Estimated by a model fitted to DFT

* hexagonal NbN(10-10)/face-centered cubic Al(111) junction: surrogate r2SCAN+rVV10 work of separation 1.98 J/m²